compound	symmetry	method	remark	result
triclinic C₂₈H₃₂O₄Se₂	P-1, no. 2	ML-r2SCAN+rVV10	-	effective mass of holes 7.6 m₀
Be3Zn14As6Se8	P-3	ML-r2SCAN+rVV10	-	modulus of rigidity (G) 33.5 GPa
amorphous Ni59As41 oxynitride with 32% N	-	ML-r2SCAN+rVV10	a learned potential made the glass	mass density 4.95 g/cm^3
non-crystalline 83.7SnO₂·11Nb₂O₅·5.2Bi₂O₃	-	ML-r2SCAN+rVV10	a learned potential made the glass	energy of formation -1.97 eV/atom